Values estimated by a neural network for known or invented materials

| formula | method | remark | W_sep [J/m²] |
|---|---|---|---|
| interface between Sb (0001) and rock salt-type NbC (110) | ML-r²SCAN+rVV10 | this method failed a lab check | 1.71 |
| interface between Ni (001) and Mo-terminated rhombohedral MoB2-type MoB2 (0001) | ML-r²SCAN+rVV10 | this method failed a lab check | 5.36 |
| interface between RuAl (110) and K-terminated cubic perovskite-type KMgF3 (001) | ML-r²SCAN+rVV10 | this method failed a lab check | 0.31 |
| interface between Cu (111) and tungsten carbide-type MoC (10−11) | ML-r²SCAN+rVV10 | this method failed a lab check | 3.23 |
| V(110) on PtSi(011) (MnP structure) | ML-r²SCAN+rVV10 | this method failed a lab check | 4.00 |
| interface between Al3Sc (111) and N-terminated ε-Fe2N-type Ta2N (−12−11) | ML-r²SCAN+rVV10 | this method failed a lab check | 2.88 |
| interface between Rh (001) and C40-type VSi2 (11−21) | ML-r²SCAN+rVV10 | this method failed a lab check | 5.18 |
| RuAl(110) on N-ended Ti3AlN(001) (antiperovskite structure) | ML-r²SCAN+rVV10 | this method failed a lab check | 3.62 |
| interface between Ba (110) and anti-rutile-type Ti2N (101) | ML-r²SCAN+rVV10 | this method failed a lab check | 1.59 |
| Os(0001) on MgF2(100) (rutile structure) | ML-r²SCAN+rVV10 | this method failed a lab check | 0.45 |
| Pt(111) on Mo-ended Mo2B(001) (CuAl2 structure) | ML-r²SCAN+rVV10 | this method failed a lab check | 5.67 |
| interface between Sb (0001) and FeSi-type RhSi (001) | ML-r²SCAN+rVV10 | this method failed a lab check | 0.97 |
| interface between Tl (0001) and scheelite-type SrMoO4 (001) | ML-r²SCAN+rVV10 | this method failed a lab check | 0.37 |
| interface between Bi (0001) and ilmenite-type ZnTiO3 (10−14) | ML-r²SCAN+rVV10 | this method failed a lab check | 0.37 |
| Ca(111) on Hf-ended SrHfO3(101) (orthorhombic perovskite structure) | ML-r²SCAN+rVV10 | this method failed a lab check | 1.36 |
| interface between Os (0001) and Zr-terminated orthorhombic perovskite-type SrZrO3 (010) | ML-r²SCAN+rVV10 | this method failed a lab check | 1.61 |
| interface between Mg (0001) and paratellurite-type TeO2 (101) | ML-r²SCAN+rVV10 | this method failed a lab check | 3.25 |
| interface between Ag (001) and orthorhombic perovskite-type YAlO3 (001) | ML-r²SCAN+rVV10 | this method failed a lab check | 0.90 |
| interface between Ru (0001) and Sn-terminated 211 MAX-type Ti2SnC (0001) | ML-r²SCAN+rVV10 | this method failed a lab check | 3.60 |
| interface between Au (111) and rhombohedral perovskite-type LaAlO3 (11−20) | ML-r²SCAN+rVV10 | this method failed a lab check | 0.83 |
| Ta(110) on C-ended Ti3AlC(001) (antiperovskite structure) | ML-r²SCAN+rVV10 | this method failed a lab check | 4.26 |
| interface between CoAl (110) and rock salt-type TiC (110) | ML-r²SCAN+rVV10 | this method failed a lab check | 4.23 |
| interface between CoAl (110) and ZrO2 (001) (tetragonal zirconia type) | ML-r²SCAN+rVV10 | this method failed a lab check | 1.43 |
| interface between CuZn (110) and C-terminated ζ-Fe2N-type W2C (110) | ML-r²SCAN+rVV10 | this method failed a lab check | 2.49 |
| interface between La (001) and orthorhombic perovskite-type CaZrO3 (001) | ML-r²SCAN+rVV10 | this method failed a lab check | 1.49 |
| interface between Ni (111) and rock salt-type ZrN (110) | ML-r²SCAN+rVV10 | this method failed a lab check | 3.59 |
| interface between Pd (111) and ζ-Fe2N-type V2C (111) | ML-r²SCAN+rVV10 | this method failed a lab check | 4.08 |
| Pb(111) on V-ended V2AlC(0001) (211 MAX structure) | ML-r²SCAN+rVV10 | this method failed a lab check | 2.72 |
| interface between Os (0001) and rhombohedral trifluoride-type AlF3 (11−20) | ML-r²SCAN+rVV10 | this method failed a lab check | 0.35 |
| interface between Pd (111) and CrB-type VB (111) | ML-r²SCAN+rVV10 | this method failed a lab check | 4.52 |
| interface between Ni (001) and wurtzite-type AlN (11−20) | ML-r²SCAN+rVV10 | this method failed a lab check | 2.53 |
| Zn(0001) on ZnF2(100) (rutile structure) | ML-r²SCAN+rVV10 | this method failed a lab check | 0.31 |